Ba2Mo3As3(0001) slab (P-6m2)
functional: ML-RPBE
RPBE adsorption energy of H: -0.25 eV

Pb9SiO11 (P4)
functional: ML-r²SCAN
optical dielectric constant calculated with r2SCAN: 5.42

Ca2ScSbO6 (P21/c)
functional: ML-HSE
estimated band gap: 5.84 eV

In0.0625Al0.9375As0.5625Sb0.4375/GaAs0.5625Sb0.4375 heterojunction, coherently strained to (001)-oriented In0.3125Ga0.6875As
functional: ML-HSE06+SOC
remark: this method failed a lab check
conduction band offset ΔEc (positive if lower in In0.0625Al0.9375As0.5625Sb0.4375): -0.23 eV